Estimates for ideal, clean interfaces

Formula & Method & Remark & Work of separation [J/m²] \\
\hline
I4/mmm OsAl2(110) with an I4/mmm In(110) overlayer & ML-predicted r2SCAN+rVV10 & this method failed a lab check: work of separation & 2.1 \\
Pnma ZrGe(010) with a Fm-3m Co(100) overlayer & ML-predicted r2SCAN+rVV10 & - & 3.6 \\
P63/mmc Zr(10-10) with a P63/mmc Nb2AlC(0001) overlayer & ML-predicted r2SCAN+rVV10 & - & 4.2 \\
P4/mbm Nb3B2(100) on Pm-3m MgPd(110) & ML-predicted r2SCAN+rVV10 & - & 2.8 \\
F-43m ScAuSn(110) on Pnma CaTiO3(100) & ML-predicted r2SCAN+rVV10 & - & 1.4 \\
F-43m ZnS(111)A on R-3m GeSb2Te4(0001) & ML-predicted r2SCAN+rVV10 & - & 0.2 \\
Fm-3m Ir(111) on P4/mmm TaRu(110) & ML-predicted r2SCAN+rVV10 & - & 6.1 \\
Fd-3m ZrMo2(100) on P-43m Cu3TaSe4(100) & ML-predicted r2SCAN+rVV10 & this method failed a lab check: work of separation & 2.3 \\
I4/mmm Y2BiO2(001) with an Im-3m Nb(110) overlayer & ML-predicted r2SCAN+rVV10 & - & 2.9 \\
P42/nmc HfO2(001) on Cmcm InI(010) & ML-predicted r2SCAN+rVV10 & - & 0.3 \\
Fm-3m Au(111) with a P-6m2 WC(10-10) overlayer & ML-predicted r2SCAN+rVV10 & - & 2.4 \\
Fm-3m Pb(111) with a Fm-3m LaSb(100) overlayer & ML-predicted r2SCAN+rVV10 & - & 0.9 \\
La(111) on K-terminated KMgF3(001) (cubic perovskite type) & ML-predicted r2SCAN+rVV10 & this method failed a lab check: a work of adhesion's change between two substrates & 0.5 \\
Fm-3m Al(100) with an Im-3m Nb(110) overlayer & ML-predicted r2SCAN+rVV10 & - & 4.1 \\
I41/amd NbBO4(110) with a P63/mmc Hf(10-10) overlayer & ML-predicted r2SCAN+rVV10 & this method failed a lab check: work of separation & 3.2 \\
Im-3m Fe(110) on I4/mmm ZrH2(112) & ML-predicted r2SCAN+rVV10 & - & 2.9 \\
P-6m2 GaSe(0001) with a P3121 IrGe4(10-11) overlayer & ML-predicted r2SCAN+rVV10 & this method failed a lab check: work of separation & 0.3 \\
P42/mnm RuO2(100) on I4/mmm TiGa3(112) & ML-predicted r2SCAN+rVV10 & - & 3 \\
4H SiC(0001)B with a P63/mmc Sc2O2S(0001) overlayer & ML-predicted r2SCAN+rVV10 & - & 1.5 \\
Fm-3m LaTe(100) on P63/mmc Ho(10-11) & ML-predicted r2SCAN+rVV10 & - & 1.3 \\
R-3m SrUO4(01-12) with an I4/mmm BaO2(001) overlayer & ML-predicted r2SCAN+rVV10 & - & 0.6 \\
I-42m NiSi3P4(102) on R-3c Al2O3(01-12) & ML-predicted r2SCAN+rVV10 & - & 0.7 \\
Cmcm CaTi2O4(021) with a Fm-3m Pd(110) overlayer & ML-predicted r2SCAN+rVV10 & - & 3.7 \\
Pm-3m TiRu(100) on F-43m HfPdSn(100) & ML-predicted r2SCAN+rVV10 & this method failed a lab check: work of separation & 4.8 \\